# ML estimates (not first-principles results)

Compound	Space group	Theory	IP [eV]
(110) cubic Hf15SnO32 surface	No. 229	ML-r2SCAN	6.4
(010) monoclinic Pb2LaSbO6 surface	No. 15	ML-r2SCAN	5.4
(01-13) trigonal SrBeAsH surface	No. 156	ML-r2SCAN	4.2
(010) orthorhombic Li2Na2GeS4 surface	No. 42	ML-r2SCAN+rVV10	5.2
(100) monoclinic Ga3N2O2F11 surface	No. 12	ML-r2SCAN+rVV10	8.1
(01-12) NASICON NaTi2(PO4)3 surface	-	ML-r2SCAN	7.9
(110) tetragonal Bi2MoO6 surface	No. 136	ML-r2SCAN+rVV10	6.2
(110) orthorhombic InAl2P3 surface	No. 36	ML-r2SCAN	5.9
(10-1) monoclinic BiRuSe surface	No. 14	ML-r2SCAN	4.5
(10-12) hexagonal SrMnO3 surface	No. 194	ML-r2SCAN+U	5.6
(10-11) 6H-perovskite Ba3GdRu2O9 surface	-	ML-r2SCAN	2.7
(001) triclinic CaCu(CO3)2 surface	No. 2	ML-r2SCAN	6.5